# ML estimates for real and hypothetical materials

When Fe4O8Rb7 (Cc) is calculated with ML-r2SCAN+rVV10, the bulk over shear modulus is 3.02.
We ran ML-r²SCAN on Rh2Ti3 (R-3m) and found that its bulk over shear modulus is 2.45.
When Cr9HfMo2 (R-3m) is calculated with ML-r²SCAN, the bulk over shear modulus is 2.04.
When BCoFe2Nb3 (Fd-3m) is calculated with ML-r²SCAN, the bulk over shear modulus is 1.94.
When As2HfLa2Nb (Pmmn) is calculated with ML-r²SCAN, the bulk over shear modulus is 1.96.
We ran ML-r²SCAN on Sr3Lu2Ta2CdS9O3 (P-1) and found that its bulk over shear modulus is 2.04.
When Cu2Mg2Sc3 (P213) is calculated with ML-r²SCAN, the bulk over shear modulus is 2.47.
When Ga2Sc2Y (P4/mbm) is calculated with ML-r²SCAN, the bulk over shear modulus is 1.52.